Machine-learning estimates, not calculations

compound; symmetry; case; functional; result
2H-MoS2; -; complex of a single H interstitial and a single Ag atom replacing Mo at nearest-neighbour separation; ML-predicted HSE06; binding energy (positive if they attract) (Ag_Mo(-1) + H_i(+1) → Ag_Mo–H_i(0)) 1.02 eV
wurtzite GaN; P63mc; Nb at a Ga site next to a Cl atom at an interstitial site; ML-predicted HSE06; binding energy (attraction positive) for Nb_Ga(+1) + Cl_i(0) → Nb_Ga–Cl_i(+1) 1.13 eV
hexagonal La2O3; P-3m1; Cl on O's site next to Sr on La's site; surrogate HSE06; Fermi-level-dependent binding energy at mid-gap 0.41 eV
orthorhombic Si2N2O; -; Ga in place of one O atom beside substitutional F on the N sublattice; surrogate HSE06; pair binding energy at total charge +3 -0.3 eV
4H-SiC; P63mc; one F atom in an interstitial position with the Sn-on-C substitution as its nearest neighbour; estimated HSE06; binding energy (positive if they attract) (between neutral defects) 1.88 eV
zinc-blende InP; -; H_i-Na_i pair; surrogate HSE06; binding energy of the +2 complex -0.22 eV
monoclinic Ga2O3; -; F_O-Zr_Ga pair; ML-predicted HSE06; neutral complex dissociation energy -0.62 eV
rhombohedral LaAlO3; -; Si_Al substitution next to a copper interstitial; estimated HSE06; binding energy (positive if they attract) (Fermi level at mid-gap) 0.07 eV
bixbyite In2O3; -; one Mn atom in place of a host In atom with Y at a site normally held by In as its nearest neighbour; estimated HSE06; neutral complex dissociation energy 0.09 eV
zinc-blende SiGe; F-43m; single P atom replacing Si directly beside Au on the Si sublattice, an ordered alloy; surrogate HSE06; fixed-charge binding energy (q = +1) 0.14 eV
Hf0.5Zr0.5O2 in hafnia's polar orthorhombic form, with Hf and Zr in alternate (001) planes; -; Si on Hf's site next to interstitial N; ML-predicted HSE06; binding energy when E_F lies at the host's own trapped hole's level 2.17 eV
α-Al2O3; -; In substituting for Al with a single Ti atom replacing Al as its nearest neighbour; surrogate HSE06; energy gain upon In_Al(0) + Ti_Al(+1) → In_Al–Ti_Al(+1) 0.07 eV
bixbyite Y2O3; -; W occupying one Y site adjacent to the Zn-on-Y substitution; ML-predicted HSE06; complex binding energy with E_F at the conduction band's bottom -0.22 eV
α-quartz SiO2; P3221; N on O's site next to interstitial N; ML-HSE06; binding energy for N_O(-1) + N_i(-1) → N_O–N_i(-2) -0.83 eV
silicon-I; -; defect pair of a nickel interstitial and a vanadium interstitial; ML-predicted HSE06; pairing energy (Fermi energy at the conduction band edge, > 0 is attractive) 0.42 eV
wurtzite AlN; -; Nb_Al substitution next to a titanium atom occupying an aluminum site; estimated HSE06; binding energy for Nb_Al(+1) + Ti_Al(0) → Nb_Al–Ti_Al(+1) 0.54 eV